Surrogate-model predictions

At the ML-estimated r2SCAN+rVV10 level, the ScSi(010) (Cmcm)/LaSb₅O₁₂(101̄4) (R3̄m) interface (remark: this method failed a lab check: work of separation) shows a work of separation per unit area of 2.2 J/m2. According to ML-estimated r2SCAN+rVV10, the Fe(100) (Im3̄m)/ZrO₂(110) (Pca2₁) interface (remark: this method failed a lab check: work of separation) has a work of separation per unit area of 1.67 J/m2. At the ML-estimated r2SCAN+rVV10 level, the TiB(101) (Pnma)/TaRu(101) (P4/mmm) interface shows a work of separation per unit area of 4.81 J/m2. At the ML-estimated r2SCAN+rVV10 level, Cmcm YGe(001) on Fm-3m HfB12(100) shows a work of separation per unit area of 2.66 J/m2. At the ML-estimated r2SCAN+rVV10 level, the ThN(111) (Fm3̄m)/Nb₂C(201) (Pnma) interface shows a work of separation per unit area of 3.39 J/m2. According to ML-estimated r2SCAN+rVV10, Fm-3m Co(111) on Pm-3m NbO(100) has a work of separation per unit area of 4.44 J/m2. According to ML-estimated r2SCAN+rVV10, the HoAs(100) (Fm3̄m)/DyNiSb(100) (F4̄3m) interface (remark: this method failed a lab check: work of separation) has a work of separation per unit area of 1.57 J/m2. At the ML-estimated r2SCAN+rVV10 level, the AgCuS(010) (Cmcm)/LaAsTe(001) (Pnma) interface shows a work of separation per unit area of 0.76 J/m2. At the ML-estimated r2SCAN+rVV10 level, the Ti₂AlN(0001) (P6₃/mmc)/MoO₂(001) (P4₂/mnm) interface shows a work of separation per unit area of 4.3 J/m2. According to ML-estimated r2SCAN+rVV10, Cmcm CaTi2O4(010) on I4/mcm Ta2Si(101) has a work of separation per unit area of 2.48 J/m2. According to ML-estimated r2SCAN+rVV10, the CoPt(101) (P4/mmm)/ScSi(111) (Cmcm) interface has a work of separation per unit area of 3.29 J/m2. At the ML-estimated r2SCAN+rVV10 level, the SrMoO₄(001) (I4₁/a)/TiO₂(112) (I4₁/amd) interface shows a work of separation per unit area of 1.3 J/m2.